## CaZr2Ir2 (space group I4/mmm)
ML-r2SCAN results
imaginary part of the interband dielectric function at 1 eV: 18.1

## SbAu6Ga2 (space group C2/m)
ML-r2SCAN results
imaginary part of the interband dielectric function at 1 eV: 59

## tetragonal Hf2Rh2Au (space group P4/mbm)
ML-r2SCAN results
imaginary part of the interband dielectric function at 1 eV: 40.1

## tetragonal ZnCu12Sn2Ir (space group P4/mmm)
ML-r2SCAN results
imaginary part of the interband dielectric function at 1 eV: 39.9

## tetragonal Pd5InSi (space group P4/mmm)
ML-r2SCAN results
imaginary part of the interband dielectric function at 1 eV: 30.4

## trigonal Ce2H2SeS (space group P-3m1)
ML-r2SCAN results
imaginary part of the interband dielectric function at 1 eV: 1.87

## tetragonal Tm2Ni2Zn (space group P4_2/mnm)
ML-r2SCAN results
imaginary part of the interband dielectric function at 1 eV: 41.5

## LaIn8 (space group I4/mmm)
ML-r2SCAN results
imaginary part of the interband dielectric function at 1 eV: 83

## orthorhombic ZrPdAl (space group Amm2)
ML-r2SCAN results
imaginary part of the interband dielectric function at 1 eV: 46.1

## MgTa5N6 (space group C2/m)
ML-r2SCAN results
imaginary part of the interband dielectric function at 1 eV: 42.4

## tetragonal TiIr4Al2Ge (space group P4/mmm)
ML-r2SCAN results
imaginary part of the interband dielectric function at 1 eV: 18.4

## Ca2Zn2Al (space group P63mc)
ML-r2SCAN results
imaginary part of the interband dielectric function at 1 eV: 40.7